Nb3TeBr3Cl4 (P3m1) by ML-r2SCAN meta-GGA => electronic band gap at the r2SCAN level without SOC 0.98 eV
ordered W0.5Mo0.5In2 (P4/m) by ML-r2SCAN meta-GGA => transverse wave speed cT 2.29 km/s
Ca2InSi6Ni3Rh3 (I4mm) by ML-r2SCAN meta-GGA => volume-normalised absorption cross-section of a small spherical particle in water over 400–700 nm 17.8 μm²/μm³
CsScW2O8 (P-3m1) by ML-r²SCAN with spin–orbit coupling => k-linear spin-splitting coefficient of the valence band 0.0000 eV Å